# Surrogate-model predictions for real and hypothetical materials (not calculations)

Within ML-DFT (r2SCAN), crystalline Mo3TiN4 on amorphous Al2O3 (remark: a learned potential made the glass; this method failed a lab check) is found to have an EWF of 3.62 eV.

Within ML-DFT (r2SCAN), the MoPd–a-Al₂O₃ interface (remark: a learned potential made the glass; this method failed a lab check) is found to have an EWF of 4.58 eV.

crystalline NbZrN2 on amorphous Al2O3 with 7 O/nm² between them was studied in ML-DFT (r2SCAN) (remark: a learned potential made the glass; this method failed a lab check), where its EWF equals 5.21 eV.

Within ML-DFT (r2SCAN), the Pt₃In–a-HfO₂ interface (remark: a learned potential made the glass; this method failed a lab check) is found to have an EWF of 4.72 eV.